Neural-network predictions for materials that may not exist

AlIr3ScY (R3m)
functional: ML-DFT-r2SCAN
Young's modulus (Y): 190 GPa

TiMg2Hf2CaN6 (P4_12_12)
functional: ML-r²SCAN+rVV10
Young's modulus (Y): 344 GPa

MgCo2Sc8 (C2/m)
functional: ML-r²SCAN+rVV10
Young's modulus (Y): 70 GPa

Ca3As2O8 (R-3m)
functional: ML-DFT-r2SCAN
Young's modulus (Y): 106 GPa

Pb2Nb21B6 (Fm-3m)
functional: ML-DFT-r2SCAN
Young's modulus (Y): 229 GPa

IrNiSb6 (C2/m)
functional: ML-r²SCAN+rVV10
Young's modulus (Y): 134 GPa

TiMoC2 (R-3m)
functional: ML-DFT (LDA)
Young's modulus (Y): 550 GPa

W9Ga3Al11Ca28 (Pm-3n)
functional: ML-DFT-r2SCAN
Young's modulus (Y): 71 GPa

ZnI2 (Ibam)
functional: ML-r²SCAN+rVV10
Young's modulus (Y): 15.3 GPa

Ni3Se2Ge2 (C2/m)
functional: ML-DFT-r2SCAN
Young's modulus (Y): 100 GPa

Ir6PtFe (P4/mmm)
functional: ML-DFT-r2SCAN
Young's modulus (Y): 449 GPa

H28C36N3Cl3O7 (P-1)
functional: ML-r²SCAN+rVV10
Young's modulus (Y): 14.4 GPa

Ti4ScN4 (C2/m)
functional: ML-DFT-r2SCAN
Young's modulus (Y): 360 GPa

YN2 (P2_1/m)
functional: ML-DFT-r2SCAN
Young's modulus (Y): 173 GPa

CuTe5 (P-3m1)
functional: ML-DFT-r2SCAN
Young's modulus (Y): 45.4 GPa

Sr4Zn2CuP19 (Ibam)
functional: ML-r²SCAN+rVV10
Young's modulus (Y): 69 GPa

ThRb2As2 (P-3m1)
functional: ML-r²SCAN+rVV10
Young's modulus (Y): 38.0 GPa

PSn5Te4 (I4/mmm)
functional: ML-DFT-r2SCAN
Young's modulus (Y): 59 GPa

EuMo6S8 (P-1)
functional: ML-DFT-r2SCAN
Young's modulus (Y): 84 GPa

C7H16NPTi (P2_1/m)
functional: ML-r²SCAN+rVV10
Young's modulus (Y): 15.4 GPa

Ni4PdIr (P4/mmm)
functional: ML-DFT-r2SCAN
Young's modulus (Y): 257 GPa

MnTiBa2B16O8 (P2_1)
functional: ML-DFT-r2SCAN
Young's modulus (Y): 253 GPa

Ta5Ti8N15 (P-1)
functional: ML-DFT-r2SCAN
Young's modulus (Y): 441 GPa

La5Y5HgIrRh8 (C2/m)
functional: ML-DFT-r2SCAN
Young's modulus (Y): 71 GPa

AlBeSiAs3 (C2)
functional: ML-DFT-r2SCAN
Young's modulus (Y): 137 GPa

La2AlGeTc2O10 (Pc)
functional: ML-r²SCAN+U
Young's modulus (Y): 184 GPa

GaCo5Nb2B2 (P1)
functional: ML-DFT-r2SCAN
Young's modulus (Y): 313 GPa

Mg2NiSi2 (Immm)
functional: ML-DFT-r2SCAN
Young's modulus (Y): 112 GPa

Li2YO4 (I-4)
functional: ML-DFT-r2SCAN
Young's modulus (Y): 97 GPa

ScNi2Au2 (I4/mmm)
functional: ML-DFT-r2SCAN
Young's modulus (Y): 119 GPa

ZnNH2Br (Pna2_1)
functional: ML-DFT-r2SCAN
Young's modulus (Y): 22.7 GPa

Ga5Co2Mn (R-3m)
functional: ML-DFT-r2SCAN
Young's modulus (Y): 157 GPa